# Machine-learning estimates for known or invented materials (not simulated directly)

* melt-quenched amorphous germanium-tellurium-selenium (13 at.% Ge, 66 at.% Te and 21 at.% Se): ML-r²SCAN+rVV10 (remark: a learned potential made the glass) CN_avg 2
* hexagonal NaVF₃ [P6₃22]: ML-r²SCAN net magnetization 0.00 Bohr magnetons per atom
* tetragonal CuInGeS₄ [I-4]: ML-r²SCAN ionic dielectric constant 2.8
* Y3Ge10Mo5PdPt2 [P63mc]: ML-r²SCAN worst-axis ρ0λ 60 ×10⁻¹⁶ Ω m²
* monoclinic Co₃RuB₁₆ [P2/m]: ML-r²SCAN magnetisation μ0M 0.02 T
* monoclinic Rb₃SrCe₂O₆ [C2/m]: ML-r²SCAN+U formation energy with SOC -2.8 eV/atom
* orthorhombic Ba₁₂Na₂Hf₆Zn₂Pd [Pmm2]: ML-r²SCAN RMS Fermi velocity 1.9 ×10⁵ m/s
* orthorhombic BAsSe₄ [I222]: ML-GW (G0W0@r²SCAN) estimated Eg (direct) 2.1 eV